Surrogate-model predictions

P63/mmc AuSn(10-10) on P4/mmm MnIr(110) by estimated r2SCAN+rVV10 => work of separation W_sep 2.67 J m-2